Estimated by a model fitted to DFT

compound, space group, case, theory, remark, result
β-silicon nitride, -, Ca incorporated on the Si sublattice next to La incorporated on the Si sublattice, ML-predicted HSE06, shallow levels aren't counted, transition level above valence band (+1/0) 0.82 eV
BN (boron nitride), "F-43m, no. 216", Cd incorporated on the B sublattice next to S incorporated on the N sublattice, ML-estimated HSE06, -, binding energy (positive if they attract) (Cd_B(-1) + S_N(+1) → Cd_B–S_N(0)) 0.62 eV
ordered Hf0.5Zr0.5O2, "Pc, no. 7", "B incorporated on the Hf sublattice next to Li incorporated on the Hf sublattice, ordered alloy", surrogate HSE06, shallow levels aren't counted, transition level above valence band (-1/-2) 1.47 eV
β-silicon carbide, -, Al incorporated on the Si sublattice next to N in an interstitial position, ML-estimated HSE06, -, binding energy (positive if they attract) (Al_Si(0) + N_i(+1) → Al_Si–N_i(+1)) 1.38 eV
diamond cubic silicon, "Fd-3m, no. 227", substitutional P dopant next to Cu in an interstitial position, ML-predicted HSE06, -, binding energy (positive if they attract) (P_Si(+1) + Cu_i(0) + e⁻ → P_Si–Cu_i(0)) 0.45 eV
rhombohedral yttrium oxyfluoride, -, "As_i diffusion, charge state -1", surrogate HSE06, -, migration barrier 1.21 eV
α-quartz germanium dioxide, -, F incorporated on the O sublattice next to Mg incorporated on the Ge sublattice, ML-estimated HSE06, shallow levels aren't counted, transition level above valence band (0/-1) 2.17 eV
HfSiO4 (hafnium silicate), "I41/amd, no. 141", In incorporated on the Si sublattice next to Y incorporated on the Si sublattice, ML-estimated HSE06, shallow levels aren't counted, transition level above valence band (+2/+1) 0.29 eV
wurtzite GaN, P63mc, vacancy of N next to interstitial Be, ML-estimated HSE06, -, binding energy (positive if they attract) (v_N(-1) + Be_i(+2) → v_N–Be_i(+1)) 2.68 eV
beta-gallium oxide, -, Si incorporated on the O sublattice next to H in an interstitial position, surrogate HSE06, shallow levels aren't counted, transition level below conduction band (+1/-1) 1.24 eV
cubic gallium arsenide, -, Be incorporated on the Ga sublattice next to P incorporated on the Ga sublattice, ML-predicted HSE06, -, binding energy (positive if they attract) (Be_Ga(-1) + P_Ga(+1) → Be_Ga–P_Ga(0)) 0.31 eV
ZnSe, F-43m, "Ni migration by the vacancy mechanism, zinc-blende, on Zn's site, paired with a vacancy of Zn, charge -3", estimated r²SCAN, -, migration barrier 1.3 eV
monoclinic HfO2, P21/c, Al on Hf's site next to As on O's site, estimated HSE06, shallow levels aren't counted, transition level above valence band (0/-2) 2.91 eV
rhombohedral lanthanum aluminate, -, "As_i diffusion, charge state -1", estimated r²SCAN, -, migration barrier 0.96 eV
germanium-I, -, substitutional Ga dopant next to a substitutional Mg dopant, ML-HSE06, shallow levels aren't counted, transition level above valence band (-1/-2) 0.27 eV
InGaZnO4 (IGZO), "P2/m, no. 10", "Al incorporated on the Zn sublattice next to Y incorporated on the Ga sublattice, ordered alloy", estimated HSE06, -, binding energy (positive if they attract) (Fermi level at mid-gap) 0.07 eV
ZrSiO4 (zirconium silicate), "I41/amd, no. 141", B incorporated on the Zr sublattice next to Fe incorporated on the Zr sublattice, surrogate HSE06, -, binding energy (positive if they attract) (between neutral defects) 0.63 eV
alpha-Al2O3, R-3c, Be on Al's site next to Y on Al's site, ML-predicted HSE06, -, binding energy (positive if they attract) (Be_Al(+1) + Y_Al(+1) → Be_Al–Y_Al(+2)) 0.62 eV
m-zirconia, -, Ga incorporated on the Zr sublattice next to Mn incorporated on the Zr sublattice, surrogate HSE06, shallow levels aren't counted, transition level above valence band (-1/-2) 2.14 eV
C, Fd-3m, Si on C's site next to interstitial C, ML-estimated HSE06, shallow levels aren't counted, transition level above valence band (+1/0) 1.18 eV
α-quartz SiO2, P3221, B on Si's site next to a vacancy of Si, surrogate HSE06, -, binding energy (positive if they attract) (B_Si(-1) + v_Si(-1) → B_Si–v_Si(-2)) 0.37 eV
wurtzite BeO, P63mc, Zn on Be's site next to interstitial H, surrogate HSE06, -, binding energy (positive if they attract) (Zn_Be(0) + H_i(-1) → Zn_Be–H_i(-1)) 0.67 eV
rock-salt magnesium oxide, -, "diffusion of Mg-site Ge via Mg vacancies, charge state 0", estimated r²SCAN, -, migration barrier 2.56 eV
wurtzite aluminum nitride, "P63mc, no. 186", B incorporated on the Al sublattice next to C incorporated on the Al sublattice, estimated HSE06, -, binding energy (positive if they attract) (B_Al(0) + C_Al(0) → B_Al–C_Al(0)) 0.78 eV